Values estimated by a neural network for known or invented materials (not calculations)

Compound; Symmetry; Functional; Absorption cross section per particle volume (C_abs/V) for a small sphere immersed in water, 400 to 700 nm [μm²/μm³]
ZrCuPtZn; I-4m2; ML-r2SCAN; 14.6
Ti4C3P; P63/mmc; ML-r2SCAN; 12.2
CaIn4Rh; F-43m; ML-r2SCAN; 13.7
MnAlGaAu; P4/mmm; ML-r2SCAN; 15.2
Mg6Rh5; Immm; ML-r2SCAN; 24.4
AlCo6Ge2W3; F-43m; ML-r2SCAN; 7.83
MnMo4Ru3; P-3m1; ML-r2SCAN; 7.83
Hf35Zr2MnSb21Au7; P-3m1; ML-r2SCAN; 15.0
Y4N3Br; P3m1; ML-r2SCAN; 19.2
Nb4WSn2Ni; I4/mcm; ML-r2SCAN; 11.1
PtAlO2; R-3m; ML-r2SCAN; 22.6
AlAuGe2; P-3m1; ML-r2SCAN; 10.5